HfP$_{2}$Se$_{7}$ in P1, Ge$_{\mathrm{P}}$ center, at the chemical potential limit most favorable to the defect | ML-r2SCAN+rVV10 with HSE06 band edges (remark: further charges may be stable) | energy of defect formation with the Fermi level at the gap centre: 0.5 eV
Sr$_{2}$TeO$_{4}$ in R3, N$_{\mathrm{O}}$ center, at the chemical potential limit most favorable to the defect | ML-r2SCAN with HSE06 band edges (remark: further charges may be stable) | energy of defect formation with the Fermi level at the gap centre: 3.2 eV
zinc sulphide in R3m, Fe$_{\mathrm{Zn}}$ center, at the chemical potential limit most favorable to the defect | ML-r2SCAN with HSE06 band edges (remark: further charges may be stable) | energy of defect formation with the Fermi level at the gap centre: 0.3 eV
Sc$_{2}$CF$_{2}$ in P$\bar{3}$m1, Ni$_{\mathrm{Sc}}$ center, at the chemical potential limit most favorable to the defect | ML-r2SCAN+rVV10 with HSE06 band edges (remark: further charges may be stable) | energy of defect formation with the Fermi level at the gap centre: 3.2 eV
aluminum arsenide in F$\bar{4}$3m, Mg$_{\mathrm{Al}}$ center, at the chemical potential limit most favorable to the defect | ML-r2SCAN with HSE06 band edges (remark: further charges may be stable) | energy of defect formation with the Fermi level at the gap centre: 0.4 eV
Mg$_{3}$InP$_{7}$ in P6$_{3}$mc, H$_{\mathrm{i}}$ center | an ML model of the study of a defect (r2SCAN, against HSE06's band edges) (remark: further charges may be stable) | defect formation enthalpy at mid-gap E$_{F}$ under the growth conditions most favourable to the defect: 1.1 eV
BaY$_{2}$Si$_{2}$O$_{7}$F$_{2}$ in P$\bar{1}$, N$_{\mathrm{O}}$ center, at the chemical potential limit most favorable to the defect | ML-r2SCAN with HSE06 band edges (remark: further charges may be stable) | energy of defect formation with the Fermi level at the gap centre: 1.1 eV
aluminium carbide in R$\bar{3}$m, Si$_{\mathrm{C}}$ center, at the chemical potential limit most favorable to the defect | ML-r2SCAN with HSE06 band edges (remark: further charges may be stable) | energy of defect formation with the Fermi level at the gap centre: 1.8 eV
NaCuTiS$_{3}$ in Pnma, Al$_{\mathrm{Ti}}$ center, at the chemical potential limit most favorable to the defect | ML-r2SCAN with HSE06 band edges (remark: further charges may be stable) | energy of defect formation with the Fermi level at the gap centre: 0.7 eV
silver monofluorophosphate in C2/c, N$_{\mathrm{O}}$ center, at the chemical potential limit most favorable to the defect | ML-r2SCAN with HSE06 band edges (remark: further charges may be stable) | energy of defect formation with the Fermi level at the gap centre: 4.0 eV
CoAs3 in Im-3, C on As's site, in the growth that favours it most | ML-r2SCAN with HSE06 band edges (remark: further charges may be stable) | energy of defect formation with the Fermi level at the gap centre: 3.3 eV
magnesium heptaboride in Imma, Si$_{\mathrm{B}}$ center | an ML model of the study of a defect (r2SCAN, against HSE06's band edges) (remark: further charges may be stable) | defect formation enthalpy at mid-gap E$_{F}$ under the growth conditions most favourable to the defect: 1.7 eV
CuIn$_{5}$Te$_{8}$ in C2, Vac$_{\mathrm{Cu}}$ center, at the chemical potential limit most favorable to the defect | ML-r2SCAN with HSE06 band edges (remark: further charges may be stable) | energy of defect formation with the Fermi level at the gap centre: 0.1 eV
ordered Sn$_{0.125}$Ge$_{0.875}$Te in R3m, Al$_{\mathrm{Ge}}$ center, at the chemical potential limit most favorable to the defect | ML-r2SCAN+rVV10 with HSE06 band edges (remark: further charges may be stable) | energy of defect formation with the Fermi level at the gap centre: 0.9 eV
kesterite Ag$_{2}$ZnSiSe$_{4}$, P$_{\mathrm{i}}$ center | an ML model of the study of a defect (r2SCAN, against HSE06's band edges) (remark: further charges may be stable) | defect formation enthalpy at mid-gap E$_{F}$ under the growth conditions most favourable to the defect: 2.4 eV
Ag$_{2}$GeTe$_{2}$S in Cmc2$_{1}$, F$_{\mathrm{Te}}$ center, at the chemical potential limit most favorable to the defect | ML-r2SCAN+rVV10 with HSE06 band edges (remark: further charges may be stable) | energy of defect formation with the Fermi level at the gap centre: 1.0 eV
ordered GaSb$_{0.75}$As$_{0.25}$ in I$\bar{4}$2m, Co$_{\mathrm{Ga}}$ center, at the chemical potential limit most favorable to the defect | ML-r2SCAN+rVV10 with HSE06 band edges (remark: further charges may be stable) | energy of defect formation with the Fermi level at the gap centre: 1.3 eV
ordered ZnSe$_{0.875}$S$_{0.125}$ in F$\bar{4}$3m, Cu$_{\mathrm{Zn}}$ center | an ML model of the study of a defect (r2SCAN, against HSE06's band edges, with one trapped carrier's self-interaction removed) (remark: further charges may be stable) | defect formation enthalpy at mid-gap E$_{F}$ under the growth conditions most favourable to the defect: 0.1 eV
ordered Sb$_{2}$Se$_{2.25}$S$_{0.75}$ in P$\bar{1}$, Ni$_{\mathrm{i}}$ center | an ML model of the study of a defect (r2SCAN+rVV10, against HSE06's band edges) (remark: further charges may be stable) | defect formation enthalpy at mid-gap E$_{F}$ under the growth conditions most favourable to the defect: 1.0 eV
MgSb$_{2}$O$_{4}$ in P4$_{2}$/mbc, Cl$_{\mathrm{O}}$ center, at the chemical potential limit most favorable to the defect | ML-r2SCAN with HSE06 band edges (remark: further charges may be stable) | energy of defect formation with the Fermi level at the gap centre: 0.9 eV
magnesium orthogermanate in I4/mmm, Vac$_{\mathrm{Ge}}$ center, at the chemical potential limit most favorable to the defect | ML-r2SCAN with HSE06 band edges (remark: further charges may be stable) | energy of defect formation with the Fermi level at the gap centre: 4.2 eV
Y2O3 in Pnma, N on O's site, in the growth that favours it most | ML-r2SCAN with HSE06 band edges (remark: further charges may be stable) | energy of defect formation with the Fermi level at the gap centre: 1.6 eV
BaLa$_{2}$CoS$_{5}$ in I4/mcm, Ca$_{\mathrm{La}}$ center, at the chemical potential limit most favorable to the defect | ML-r2SCAN with HSE06 band edges (remark: further charges may be stable) | energy of defect formation with the Fermi level at the gap centre: 0.2 eV
magnesium silicon arsenide in I$\bar{4}$2d, Si$_{\mathrm{i}}$ center, at the chemical potential limit most favorable to the defect | ML-r2SCAN with HSE06 band edges (remark: further charges may be stable) | energy of defect formation with the Fermi level at the gap centre: 3.4 eV
ordered Cd$_{0.5}$Zn$_{0.5}$S in P3m1, Cd$_{\mathrm{i}}$ center, at the chemical potential limit most favorable to the defect | ML-r2SCAN+rVV10 with HSE06 band edges (remark: further charges may be stable) | energy of defect formation with the Fermi level at the gap centre: 1.5 eV
CuGaHfS$_{4}$ in P4$_{1}$22, Pd$_{\mathrm{Ga}}$ center | an ML model of the study of a defect (r2SCAN+rVV10, against HSE06's band edges) (remark: further charges may be stable) | defect formation enthalpy at mid-gap E$_{F}$ under the growth conditions most favourable to the defect: 0.9 eV
Zn2SiO4 in I-42d, interstitial Cu | an ML model of the study of a defect (r2SCAN, against HSE06's band edges) (remark: further charges may be stable) | defect formation enthalpy at mid-gap E$_{F}$ under the growth conditions most favourable to the defect: 1.9 eV
LiCu2PS4 in Pmn21, Mg on Cu's site | an ML model of the study of a defect (r2SCAN, against HSE06's band edges) (remark: further charges may be stable) | defect formation enthalpy at mid-gap E$_{F}$ under the growth conditions most favourable to the defect: 1.3 eV
Na$_{2}$HfGe$_{2}$O$_{7}$ in P$\bar{1}$, Cl$_{\mathrm{O}}$ center, at the chemical potential limit most favorable to the defect | ML-r2SCAN with HSE06 band edges (remark: further charges may be stable) | energy of defect formation with the Fermi level at the gap centre: 1.0 eV
Al7BN8 in Cm, Ta on N's site, in the growth that favours it most | ML-r2SCAN with HSE06 band edges (remark: further charges may be stable) | energy of defect formation with the Fermi level at the gap centre: 4.7 eV
Zn2BPN4 in Pc, Hf on B's site | an ML model of the study of a defect (r2SCAN, against HSE06's band edges) (remark: further charges may be stable) | defect formation enthalpy at mid-gap E$_{F}$ under the growth conditions most favourable to the defect: 2.7 eV
Sr$_{3}$Cu$_{2}$O$_{4}$Br$_{2}$ in I4/mmm, Cu$_{\mathrm{i}}$ center, at the chemical potential limit most favorable to the defect | ML-r2SCAN with HSE06 band edges (remark: further charges may be stable) | energy of defect formation with the Fermi level at the gap centre: 1.8 eV